However they are worded, all statements below give machine-learned estimates of the named method's results, not calculations or measurements. Some random noise has been added.

In the case of a film of Mo (110) on Y2Si2O7 (110) with 10.1 atoms/nm² of N at the interface (remark: this method failed a lab check: a work of adhesion's change between two substrates), the relaxed film-substrate work of separation from surrogate r2SCAN+rVV10 is 1.6 J/m2.
[surrogate DFT-HSE06] The binding energy (positive if they attract) (between neutral defects) for the V(O)-Ni(Zr) associate in ZrSiO4 (I41/amd) is 4.70 eV.
The table lists the surrogate DFT-HSE06 binding energy E$_{b}$ (neutral pair from neutral constituents, positive = bound) for an Ag–N defect pair (Ag$_{i}$–N$_{i}$) in monoclinic zirconia as 3.7 eV.
Estimated pairing energy (neutral defects, > 0 is attractive) for a Co_Ge-Pt_i pair in diamond-cubic germanium (Fd-3m) (surrogate DFT-HSE06): 1.5 eV.
This section concerns Cu (111) on Nb-ended NbB2 (0001) with P at a dose of 4.0e14 cm^-2 where the two meet (remark: not checked against measurements), whose work of separation after relaxation in surrogate DFT-r2SCAN is about 2.45 J/m2.
Our surrogate DFT-HSE06 estimate of the Eb (neutral pair from neutral constituents, energy released on pairing) for the Na–S complex (Naᵢ–S_C) in zinc-blende SiC is 0.6 eV.
The entry for an extra Zn atom between lattice sites at the boundary between Si (110) and a film of NbH2 (remark: an idealized interface) records the surrogate DFT-r2SCAN dopant segregation energy (best interface site relative to the semiconductor interior, negative if the interface is preferred) as -1.9 eV.
Within the surrogate DFT-r2SCAN approximation, the segregation energy (final minus initial energy as the dopant leaves the semiconductor interior for the best interface site) for Pt3Si on Ge (100) with one Zn atom in place of a host Ge atom at the interface (remark: an idealized interface) takes the value -1.1 eV.
In the surrogate DFT-r2SCAN description of Sn (100) bonded to Si-ended Ti3SiC2 (0001) with 8.2 F atoms per square nanometre in between (remark: not checked against measurements), the interfacial work of separation is about 0.3 J/m2.
In the case of a hafnium–vacancy defect pair (Hf_i–V_O) in o-HfO2 (Pca2_1, no. 29), the binding energy Eb (neutral pair from neutral constituents, positive means attraction) from surrogate DFT-HSE06 is about 0.5 eV.
Surrogate DFT-HSE06 complex binding energy for neutral pair from neutral constituents (> 0 is attractive) for Hf on Ge's site next to Sr on Ge's site in diamond-cubic Ge (Fd-3m): 2.3 eV.
The relaxed interfacial work of separation that surrogate r2SCAN+rVV10 assigns to Y (0001) on Ta2C (01-11) with 8.6e14 F atoms per square centimetre trapped beneath the film (remark: this method has passed no lab check, and failed one on pairs that react) is about 2.23 J/m2.
For reference, the surrogate DFT-r2SCAN dopant segregation energy (best interface site relative to the semiconductor interior, negative if the interface is preferred) for the Fe_i defect at the plane of contact between Pd (fcc) and Si (100) (remark: an idealized interface) is -1.57 eV.
For the binding energy of the complex (isolated defects minus complex) for neutral defects of the complex formed by interstitial molybdenum and interstitial copper (Moᵢ–Cuᵢ) in hafnium(IV) silicate (HfSiO₄) (#141), surrogate DFT-HSE06 yields 0.2 eV.
Surrogate DFT-HSE06 binding energy of the complex (neutral defects, isolated defects minus complex) for a nearest-neighbor Vac_Si–Nb_i pair in diamond cubic elemental silicon: 2.58 eV.
